Machine-learning estimates, not calculations

{"compound": "monoclinic zirconia", "system": "Sr(Zr)-In(Zr) pair", "method": "surrogate HSE06", "complex binding energy for (In(Zr)–Sr(Zr))⁰ from In(Zr)⁰ + Sr(Zr)⁰ (positive if bound) [eV]": 0.85}
{"compound": "gallium nitride (GaN)", "system": "Ta(Ga)-S(N) pair", "method": "surrogate HSE06", "remark": "shallow levels aren't counted", "(2+/1+) charge transition level above the VBM [eV]": 2.12}
{"compound": "cadmium telluride (CdTe)", "system": "F(Te)-F(Te) pair", "method": "ML-HSE06", "complex binding energy for EF at midgap (positive if bound) [eV]": 0.23}
{"compound": "aluminum nitride (AlN)", "system": "Zn(Al)-Zn(Al) pair", "method": "ML-HSE06", "remark": "shallow levels aren't counted", "(0/1−) charge transition level above the VBM [eV]": 0.81}
{"compound": "fluorite-type calcium fluoride", "system": "silicon hopping between interstitial positions, doubly positive", "method": "estimated r²SCAN", "migration barrier [eV]": 1.44}
{"compound": "monoclinic hafnium oxide", "space_group": "P2₁/c", "system": "Liᵢ-F(O) pair", "method": "surrogate HSE06", "remark": "shallow levels aren't counted", "(2+/0) charge transition level above the VBM [eV]": 5.02}
{"compound": "2H-molybdenum disulfide", "space_group": "P6₃/mmc", "system": "Liᵢ-Clᵢ pair", "method": "surrogate HSE06", "remark": "shallow levels aren't counted", "(1+/0) charge transition level above the VBM [eV]": 0.71}
{"compound": "diamond-cubic Ge", "space_group": "Fd-3m", "system": "P on Ge's site next to S on Ge's site", "method": "ML-HSE06", "remark": "shallow levels aren't counted", "(1+/1−) charge transition level above the VBM [eV]": 0.74}